{"formula": "Ir2HgZnCu4", "sg": "P4_2/m", "xc": "ML-HSE06", "estimated band gap [eV]": 0.00}
{"formula": "SrTh13RuS13", "sg": "Cmcm", "case": "(010)-oriented surface", "xc": "ML-r²SCAN", "work function [eV]": 2.09}
{"formula": "amorphous SiO2/HfO2 with an oxide layer of 50% Ac and 50% Y", "xc": "ML-r²SCAN", "remark": "a learned potential made the glass; this method failed a lab check; the HfO2 is largely crystalline", "threshold shift [V]": -0.518}
{"formula": "Sc2AlC", "sg": "Cmmm", "case": "(010)-oriented surface", "xc": "ML-RPBE", "adsorption energy of CO by RPBE [eV]": -1.75}
{"formula": "Ba3SiS5", "sg": "Pnma", "xc": "ML-r²SCAN+rVV10", "estimated band gap [eV]": 3.17}
{"formula": "Y4ZnAl2Se", "sg": "P-6m2", "xc": "ML-r²SCAN", "plasma frequency [eV]": 2.60}
{"formula": "PbAg2SbS4", "sg": "I-4m2", "xc": "ML-r²SCAN", "plasma frequency [eV]": 3.45}
{"formula": "GaSb0.75As0.25/In0.25Al0.75As0.6875Sb0.3125 interface, coherently strained to (001)-oriented In0.5Ga0.5P", "xc": "ML-HSE06 + SOC", "remark": "this method failed a lab check", "hole barrier from the first layer into the second [eV]": 0.70}
{"formula": "ZnSiP2", "sg": "I-42d", "case": "vanadium atom occupying a silicon lattice site", "xc": "ML-r²SCAN with HSE06 band edges", "remark": "further charges may be stable", "transition level above valence band (0/-1) [eV]": 1.04}
{"formula": "BaFe2(PO4)2", "sg": "R-3", "case": "at 300 K", "xc": "ML-r²SCAN+U", "isotopically pure lattice thermal conductivity [W/(m K)]": 3.7}
{"formula": "La3ZnO", "sg": "Cmcm", "xc": "ML-r²SCAN+rVV10", "plasma frequency [eV]": 2.99}
{"formula": "Ti2CS", "sg": "Pnnm", "case": "(010)-oriented surface", "xc": "ML-r²SCAN", "surface energy [J/m2]": 1.50}